Machine-learning estimates for real and hypothetical materials (not first-principles results)

Task: estimate the ML-r2SCAN+U result for KMnNaO2 in Cccm.
Answer: predicted ∂Eg/∂(ln V) -3.13 eV

Task: estimate the ML-r2SCAN+rVV10 result for α-dipotassium ditelluride.
Answer: predicted ∂Eg/∂(ln V) 0.86 eV

Q: What does ML-r2SCAN+rVV10 give for C18H48Ge4Si in R3?
A: The predicted ∂Eg/∂(ln V) is -2.52 eV.

Task: estimate the ML-r2SCAN+U result for CoCrFe2O6 in P2_1/c.
Answer: predicted ∂Eg/∂(ln V) 0.19 eV

Q: What does ML-r²SCAN give for Li18O26Ru in Pbca?
A: The predicted ∂Eg/∂(ln V) is 0.30 eV.

Task: estimate the ML-r²SCAN result for CaP2Se6 in Cc.
Answer: predicted ∂Eg/∂(ln V) 1.17 eV

Q: What does ML-r²SCAN give for BaF7Ta in P2_1/m?
A: The predicted ∂Eg/∂(ln V) is 0.02 eV.

Q: What does ML-r2SCAN+rVV10 give for C9H16ClCuCoO8 in P-1?
A: The predicted ∂Eg/∂(ln V) is 0.18 eV.

Task: estimate the ML-r²SCAN result for BiF6Tl in R-3.
Answer: predicted ∂Eg/∂(ln V) 0.32 eV

Task: estimate the ML-r2SCAN+rVV10 result for MnAs2Se4 in C2/m.
Answer: predicted ∂Eg/∂(ln V) 0.36 eV

Q: What does ML-r²SCAN give for LiAl7O2N6 in P2/m?
A: The predicted ∂Eg/∂(ln V) is -6.57 eV.

Q: What does ML-r2SCAN+U give for AsCaF6Mg in P-31c?
A: The predicted ∂Eg/∂(ln V) is 0.30 eV.

Q: What does ML-r2SCAN+rVV10 give for Sr4As2S in Fd-3m?
A: The predicted ∂Eg/∂(ln V) is -0.28 eV.

Q: What does ML-r2SCAN+rVV10 give for rhodium orthophosphate in P-1?
A: The predicted ∂Eg/∂(ln V) is -2.24 eV.

Task: estimate the ML-r2SCAN+rVV10 result for HfSe4Sn in Imm2.
Answer: predicted ∂Eg/∂(ln V) 4.26 eV

Q: What does ML-r²SCAN give for Sr19O18(O2) in P4/n?
A: The predicted ∂Eg/∂(ln V) is 0.60 eV.